These notes report only estimates from a machine-learned model of what the named methods would give, not calculations or measurements. Some random noise has been added.

Q: What is the estimated r2SCAN+rVV10 relaxed work of adhesion for the sodium(110)-on-B-terminated zirconium diboride (0001) interface carrying 9.0e14 atoms/cm² of Cl (remark: this method has passed no lab check, and failed one on pairs that react)? A: about 1.65 J m⁻².
If estimated r²SCAN is used for ruthenium dioxide (101) covered first with 9.6 atoms/nm² of P and then with platinum(001) (remark: not checked against measurements), the resulting relaxed work of separation (impurity left on the energetically preferred surface) is 2.16 J m⁻².
Estimated r2SCAN+rVV10 | indium(101) deposited over 4.2 B atoms per square nanometre on strontium oxide (001) (remark: this method failed a lab check: a work of adhesion's change between two substrates) | relaxed work of separation (cost per unit area of detaching the film, with the impurity on the more favourable face) | 0.79 J m⁻²
Note that the estimated r2SCAN+rVV10 relaxed separation work (lower of the values for leaving the impurity on the film or on the substrate) for a film of cobalt(0001) on N-terminated molybdenum mononitride (11-20) with 11.6 Cl atoms per square nanometre at the interface (remark: this method has passed no lab check, and failed one on pairs that react) is about 0.94 J m⁻².
The estimated r²SCAN number for the relaxed work of separation (impurity left on the energetically preferred surface) of an overlayer of gold(111) on potassium chloride (001) with 6.0 atoms of Cl per square nanometre at the buried interface (remark: not checked against measurements) is about 0.04 J m⁻².
Within estimated r2SCAN+rVV10, the interfacial work of separation for gold(001)/polar orthorhombic hafnia-type zirconia(210) with P at a dose of 6.0e14 cm^-2 between film and substrate (remark: this method failed a lab check: a work of adhesion's change between two substrates) comes to 1.3 J m⁻².
Question: For tungsten disilicide (101) covered first with S at 3/4 monolayer coverage and then with gallium(010) (remark: not checked against measurements), what is the relaxed interfacial work of separation in estimated r²SCAN? Answer: about 0.6 J m⁻².
At the estimated r²SCAN level, the relaxed work of adhesion for the barium(110)/Y-terminated yttrium diboride (11-21) stack with 2.5 atoms of S per square nanometre between the layers (remark: not checked against measurements) is 0.95 J m⁻².
